Estimated by a model fitted to DFT

F-43m LiZnP(110) on Fm-3m HoN(100) | ML-estimated r2SCAN+rVV10 | W_sep 0.88 J m-2
tetragonal TiGa3(001) on top of tetragonal ZnGa2S4(100) | ML-estimated r2SCAN+rVV10 (remark: this method failed a lab check: work of separation) | W_sep 1.37 J m-2
cubic ZrMo2(100) on top of tetragonal TlAlF4(001) | ML-estimated r2SCAN+rVV10 (remark: this method failed a lab check: work of separation) | W_sep 1.33 J m-2
Cmc21 Zn2PN3(100) on P63/mmc MoS2(0001) | ML-estimated r2SCAN+rVV10 | W_sep 0.43 J m-2
MAX-phase Ti2AlN(10-10) on top of fcc Cu(111) | ML-estimated r2SCAN+rVV10 | W_sep 2.11 J m-2
tetragonal Pd4Se(100) on top of hexagonal perovskite Ba5Nb4O15(0001) | ML-estimated r2SCAN+rVV10 (remark: this method failed a lab check: work of separation) | W_sep 1.18 J m-2
orthorhombic CrB(010) on top of hexagonal SrAg5(0001) | ML-estimated r2SCAN+rVV10 | W_sep 2.61 J m-2
C15 LuIr2(111) on top of bcc W(100) | ML-estimated r2SCAN+rVV10 | W_sep 5.52 J m-2
tetragonal AlInAs2(100) [zincblende (110)] on top of M-LiTa3O8(110) | ML-estimated r2SCAN+rVV10 | W_sep 0.7 J m-2
CuPd(110) on Ta-ended Ta2N(0001) (ε-Fe2N structure) | ML-estimated r2SCAN+rVV10 (remark: this method has passed no lab check, and failed one on pairs that react) | W_sep 5.05 J m-2
R-3m Ti8C5(01-12) on P-4m2 AlInAs2(001) [zincblende (100)] | ML-estimated r2SCAN+rVV10 (remark: this method failed a lab check: work of separation) | W_sep 1.97 J m-2
tetragonal TaP(001) on top of monoclinic HfO2(11-1) | ML-estimated r2SCAN+rVV10 (remark: this method failed a lab check: work of separation) | W_sep 2.56 J m-2
cubic ZrC(100) on top of tetragonal TiAlN2(110) [rock salt (100)] | ML-estimated r2SCAN+rVV10 | W_sep 1.53 J m-2
cubic ScSe(100) on top of monoclinic Ni3Sn4(001) | ML-estimated r2SCAN+rVV10 | W_sep 1.31 J m-2
rock salt-type VN(110) covered by Mo(110) | ML-estimated r2SCAN+rVV10 (remark: this method has passed no lab check, and failed one on pairs that react) | W_sep 4.35 J m-2
I4/mmm NbGa3(101) on Fm-3m PbSe(110) | ML-estimated r2SCAN+rVV10 (remark: this method failed a lab check: work of separation) | W_sep 1.22 J m-2
hexagonal LaCu2(10-10) on top of orthorhombic YSi(001) | ML-estimated r2SCAN+rVV10 | W_sep 2.7 J m-2
tetragonal MgF2(110) on top of tetragonal Ba2ZnN2(110) | ML-estimated r2SCAN+rVV10 | W_sep 0.59 J m-2
cubic ScPd3(111) on top of fcc Pt(110) | ML-estimated r2SCAN+rVV10 | W_sep 3.81 J m-2
monoclinic Gd3BiO3(20-1) on top of tetragonal Rb2HgO2(001) | ML-estimated r2SCAN+rVV10 | W_sep 1.01 J m-2
Fm-3m NdSe(100) on P63/mmc BN(0001) | ML-estimated r2SCAN+rVV10 (remark: this method failed a lab check: work of separation) | W_sep 0.36 J m-2
cubic ThN(100) on top of pyrite-type RuTe2(110) | ML-estimated r2SCAN+rVV10 (remark: this method failed a lab check: work of separation) | W_sep 1.87 J m-2
rhombohedral Ga2O3(01-12) on top of pyrochlore Gd2Ti2O7(100) | ML-estimated r2SCAN+rVV10 | W_sep 1.53 J m-2
rhombohedral B6P(01-12) on top of β-Ba2TiO4(010) | ML-estimated r2SCAN+rVV10 | W_sep 1.11 J m-2
I4/mcm Ni2B(110) on Fm-3m Ir(111) | ML-estimated r2SCAN+rVV10 | W_sep 4.63 J m-2
cubic PbS(111) on top of trigonal CaMg2As2(0001) | ML-estimated r2SCAN+rVV10 | W_sep 0.86 J m-2
Pm-3m FeCo(110) on I4/mcm Mo5Si3(110) | ML-estimated r2SCAN+rVV10 | W_sep 4.47 J m-2
tetragonal TiAlN2(001) [rock salt (100)] on top of tetragonal WB(001) | ML-estimated r2SCAN+rVV10 | W_sep 2.84 J m-2
Cmcm ScGe(111) on Fd-3m Si(100) | ML-estimated r2SCAN+rVV10 (remark: this method failed a lab check: work of separation) | W_sep 1.74 J m-2
fcc Au(111) on top of trigonal Ni2In3(01-11) | ML-estimated r2SCAN+rVV10 | W_sep 2.14 J m-2
CrB-type TaB(111) on top of cubic CoAl(100) | ML-estimated r2SCAN+rVV10 | W_sep 6.22 J m-2
cubic BaSnO3(110) on top of cubic Cs2SnCl6(110) | ML-estimated r2SCAN+rVV10 | W_sep 0.33 J m-2